These calculated values have been blurred a little, so none is exact

| Crystal | System | Method | Binding energy (positive if they attract) (Be_B(-1) + v_N(0) → Be_B–v_N(-1)) [eV] |
|---|---|---|---|
| h-boron nitride | vacancy–Be defect pair (V_N–Be_B) | approximate HSE06 | 2.04 |